Rough figures, taken from calculations and perturbed at random.

The approximate r2SCAN number for the [0 1 0] migration barrier of Si migration by the interstitial mechanism in Al2O3 (C2/m, θ-phase, charge 0) is 0.13 eV.
Using approximate HSE06, we find that the highest solute-jump saddle-point energy E$_{sp}$ for vacancy-assisted diffusion of substitutional As on Ge sites in diamond-cubic germanium (charge state -2, unpaired electrons: 1) (remark: At the lowest form or the saddle a carrier is only weakly bound, and spreads over much of the supercell; The program warned of excitonic_instability at the lowest form or on the highest hop, so an electronic state may not be the lowest) is 0.49 eV.
For the valence band offset (HfS$_3$ relative to BN) for a BN/HfS$_3$ van der Waals heterostructure (remark: this method failed a lab check: barrier for holes), the approximate r²SCAN+rVV10 with HSE06 band edges value is about 0.24 eV.
Approximate r2SCAN predicts the shift in the band lineup of Ge with respect to Si for Sn in place of Ge or Si at the interface of Ge on Si(110) (0.8×10¹⁴ per cm²) to be about 0.01 eV.
The approximate HSE06 functional places the pairing energy (neutral pair from neutral constituents, energy released on pairing) for a pair made of H at an interstitial site and H at an interstitial site in 2H-tungsten diselenide at about 2.2 eV.
In approximate PBE0, the (−1/−2) double acceptor level above the valence band associated with a pair made of a C-on-O substitution and a vacancy on the O sublattice in baddeleyite-type hafnium oxide is about 5.87 eV.
At the approximate HSE06 level, the (0/−2) transition level above the valence band for a pair made of a Cl-on-O substitution and H at an interstitial site in alpha-alumina (#167) (remark: at or just beyond a band edge in HSE06) is 7.70 eV.
Approximate HSE06 pairing energy (neutral pair from neutral constituents, energy released on pairing) for a pair made of a Cl-on-O substitution and a Mg-on-Zr substitution in monoclinic zirconia (#14): about 4.5 eV.
For a system consisting of Se substituting for Si in the film (site 5, 6 Ti and 2 Si neighbors) of the amorphous Ti$_{0.50}$Si$_{0.50}$/Si contact (wide sample 4), the approximate HSE06 with spin–orbit coupling electron barrier height shift is 0.03 eV.
The approximate r²SCAN (Ansatz, on VASP's structure) electron barrier height shift for substitutional Sb on Si site 4 (1 Ti and 4 Si neighbors) in layer 2 of the a-Ti$_{0.50}$Si$_{0.50}$/Si interface (sample 15) is -0.21 eV.
For Mg_Al, Mg_Ga or Mg_In at the In$_{0.5}$Al$_{0.5}$As/In$_{0.5}$Ga$_{0.5}$As(001) interface (1.44·10¹⁴ at./cm²), the energy for Ga-site substitution in the In$_{0.5}$Ga$_{0.5}$As interior with respect to the main interfacial site at the approximate r2SCAN level of theory is -0.10 eV.
We consider S in place of Ge or Si at the interface of Si0.5Ge0.5 on Si(110) (1.19×10¹⁴ per cm²) (remark: the alloy is an ordered stand-in), for which the approximate HSE06 segregation energy from bulk Si$_{0.5}$Ge$_{0.5}$ is about 0.05 eV.
For a-Ti$_{0.50}$Si$_{0.50}$/Si interface model 3 with As_Si in plane 5 (site 1, 4 Si in the first shell), the electron barrier height shift at the approximate r²SCAN (VASP, relaxed, k points: 4) level of theory is about -0.27 eV.
According to approximate r2SCAN, the work of separation W$_{sep}$ without relaxation for a crystalline WZr gate electrode on HfO$_2$ (remark: a learned potential made the glass) equals about 3.4 J m⁻².
Approximate LDA (VASP, on a learned potential's structure, grain ang: 16, mesh ang: 48, relaxed ang: 10) | a (10$\bar{1}$1) Ru grain boundary containing one C atom in each of interstitial voids 2 and 3 | segregation energy per point defect | about -0.3 eV
